Surrogate-model predictions

According to ML-DFT-HSE06, a vanadium-on-Si substitution next to a Co interstitial defect in 4H-SiC has a pair binding energy (Fermi level at the conduction band minimum, > 0 is attractive) of 0.88 eV.
At the surrogate HSE06 level, the As_N-C_i pair in wurtzite GaN (remark: shallow levels aren't counted) shows a 0/-1 level, VBM-referenced of 2.97 eV.
At the surrogate r2SCAN level, the +3 state of interstitial Ta in Si (diamond-cubic) shows a migration enthalpy of 1.71 eV.
At the estimated HSE06 level, a P_Hf substitution beside a Lu_Hf substitution in HfO2 (space group Pca21) (remark: shallow levels aren't counted) shows a -2/-4 charge-state transition energy above the VBM of 5.23 eV.
According to ML-HSE06, a nearest-neighbor pair of N in place of one O atom and substitutional I on the O sublattice in theta-Al2O3 (remark: shallow levels aren't counted) has a thermodynamic charge transition level (0/-2) from the valence band of 6.57 eV.